Approximate values from a learned model for possibly hypothetical materials (not calculations)

GaTiSbO$_6$ in P321, #150 by ML-DFT-r2SCAN -> average electron effective mass 1.25 m_e
Au$_2$Sn(PO$_4$)$_2$ in P-3, #147 by ML-DFT-r2SCAN -> average electron effective mass 0.55 m_e
As$_2$Te$_4$O$_{13}$ in P2$_1$/c, #14 by ML-r2SCAN+rVV10 -> average electron effective mass 1.93 m_e
Na$_3$MoO$_3$P in Pca2$_1$, #29 by ML-DFT-r2SCAN -> average electron effective mass 4.1 m_e
C29H33BNO2P in P1 by ML-r2SCAN+rVV10 -> average electron effective mass 8.6 m_e
K$_3$BP$_2$ in P-1, #2 by ML-r2SCAN+rVV10 -> average electron effective mass 0.92 m_e
nickel zirconium oxide (NiZr$_2$O$_5$) in C2/c, #15 by ML-r2SCAN+U -> average electron effective mass 4.6 m_e
silver indium fluoride (AgInF$_6$) in R-3, #148 by ML-DFT-r2SCAN -> average electron effective mass 14.3 m_e
YGa$_2$CoBr$_6$F$_6$ in P-1, #2 by ML-r2SCAN+U+rVV10 -> average electron effective mass 12.9 m_e
SrB$_3$Mn$_2$Ga$_2$O$_{12}$ in C2, #5 by ML-r2SCAN+U -> average electron effective mass 4.2 m_e
copper zinc fluoride (CuZnF$_4$) in P-1, #2 by ML-r2SCAN+U+rVV10 -> average electron effective mass 19.9 m_e
BiYTeO$_6$ in P-31c, #163 by ML-DFT-r2SCAN -> average electron effective mass 0.56 m_e
cadmium manganese tin hydride (CdMn$_2$SnH$_8$) in P2/m, #10 by ML-r2SCAN+U+rVV10 -> average electron effective mass 0.83 m_e
ordered Na$_{0.25}$Li$_{0.75}$NbAg$_2$S$_4$ in C2/c, #15 by ML-DFT-r2SCAN -> average electron effective mass 3.1 m_e
Sr6PrSc3Ga2Se15 in P1 by ML-r2SCAN+rVV10, without spin-orbit coupling -> average electron effective mass 1.01 m_e
ordered FrRb$_{0.25}$K$_{0.75}$F$_2$ in R-3m, #166 by ML-DFT-r2SCAN -> average electron effective mass 0.42 m_e
C7H12AgNO3S in C2 by ML-r2SCAN+rVV10 -> average electron effective mass 2.59 m_e
C$_{16}$H$_{18}$FNO$_2$ in C2, #5 by ML-r2SCAN+rVV10 -> average electron effective mass 6.6 m_e
C5F12CdCl3N in Cc by ML-r2SCAN+rVV10 -> average electron effective mass 7.4 m_e
Mg3Ni3MnO8 in R-3m by ML-r2SCAN+U -> average electron effective mass 1.42 m_e
AcNpO4 in C2/c by ML-r2SCAN, without spin-orbit coupling, over all directions -> average electron effective mass 8.4 m_e
rubidium silver sulfide (RbAgS) in Cmcm, #63 by ML-r2SCAN+rVV10 -> average electron effective mass 0.48 m_e
Li$_3$BMo$_2$O$_6$(AsO$_4$)$_2$ in P-1, #2 by ML-DFT-r2SCAN -> average electron effective mass 6.9 m_e
Ca2Ti13O22 in C2 by ML-r2SCAN+U -> average electron effective mass 9.6 m_e